Machine-learning estimates, not calculations

1. hexagonal V2AlC(0001) deposited on tetragonal FeNi(101): ML-predicted r2SCAN+rVV10 work of separation W_sep 5.14 J m-2
2. cubic Pd16S7(110) deposited on W(110) (Im-3m): ML-predicted r2SCAN+rVV10 work of separation W_sep 4.23 J m-2
3. tetragonal InGaP2(112) [zincblende (110)] deposited on cubic La2O3(110): ML-predicted r2SCAN+rVV10 work of separation W_sep 1.43 J m-2
4. cubic Cu3Au(110) deposited on rhombohedral B(01-12): ML-predicted r2SCAN+rVV10 (remark: this method failed a lab check: work of separation) work of separation W_sep 3.25 J m-2
5. hexagonal Ru7B3(0001) deposited on cubic K(100): ML-predicted r2SCAN+rVV10 work of separation W_sep 1.55 J m-2
6. tetragonal MoB(001) deposited on cubic ZrCoBi(100): ML-predicted r2SCAN+rVV10 (remark: this method failed a lab check: work of separation) work of separation W_sep 3.05 J m-2
7. I-42d CdSiAs2(110) on I4mm Pb2ZrTiO6(100) [perovskite (110)]: ML-predicted r2SCAN+rVV10 work of separation W_sep 0.95 J m-2
8. Pm-3m Sr3BiN(110) on I4/mmm Ba2ZrS4(001): ML-predicted r2SCAN+rVV10 work of separation W_sep 0.61 J m-2
9. tetragonal CuGaSe2(110) deposited on tetragonal HgCdTe2(100) [zincblende (110)]: ML-predicted r2SCAN+rVV10 work of separation W_sep 0.27 J m-2
10. cubic LaPt2(111) deposited on cubic Pt(100): ML-predicted r2SCAN+rVV10 work of separation W_sep 4.36 J m-2
11. cubic SmRh(110) deposited on hexagonal PdTe(10-10): ML-predicted r2SCAN+rVV10 work of separation W_sep 2.01 J m-2
12. P63/mmc NiSb(10-10) on I41/amd BaCu2O2(100): ML-predicted r2SCAN+rVV10 (remark: this method failed a lab check: work of separation) work of separation W_sep 0.87 J m-2
13. cubic SrTl(111) deposited on cubic TbZn(110): ML-predicted r2SCAN+rVV10 work of separation W_sep 1.59 J m-2
14. cubic YZn(110) deposited on hexagonal AlN(11-20): ML-predicted r2SCAN+rVV10 (remark: this method failed a lab check: work of separation) work of separation W_sep 1.88 J m-2
15. hexagonal Y5Ge3(10-10) deposited on cubic YSb(100): ML-predicted r2SCAN+rVV10 work of separation W_sep 1.55 J m-2
16. Cd(0001) on LaScO3(100) (orthorhombic perovskite structure): ML-predicted r2SCAN+rVV10 (remark: this method failed a lab check: a work of adhesion's change between two substrates) work of separation W_sep 0.66 J m-2
17. cubic Nb(100) deposited on tetragonal TiAl(110): ML-predicted r2SCAN+rVV10 work of separation W_sep 3.63 J m-2
18. orthorhombic SrCaSn(100) deposited on trigonal SrSb2O6(11-20): ML-predicted r2SCAN+rVV10 work of separation W_sep 1.98 J m-2
19. orthorhombic BiTi8O7(010) deposited on hexagonal Mg(10-10): ML-predicted r2SCAN+rVV10 work of separation W_sep 1.28 J m-2
20. Ta(110)–Mo2C(111) interface: ML-predicted r2SCAN+rVV10 (remark: this method has passed no lab check, and failed one on pairs that react) work of separation W_sep 4.46 J m-2
21. P-3m1 Pr2O2S(0001) on I4/mcm TlInTe2(110): ML-predicted r2SCAN+rVV10 work of separation W_sep 0.5 J m-2
22. Pd(111) on CdF2(110) (fluorite structure): ML-predicted r2SCAN+rVV10 (remark: this method failed a lab check: a work of adhesion's change between two substrates) work of separation W_sep 1.1 J m-2
23. hexagonal TiB2(0001) deposited on orthorhombic Rb2PtS2(011): ML-predicted r2SCAN+rVV10 (remark: this method failed a lab check: work of separation) work of separation W_sep 0.7 J m-2
24. cubic NdPt2(110) deposited on hexagonal LaCu2(10-11): ML-predicted r2SCAN+rVV10 work of separation W_sep 2.84 J m-2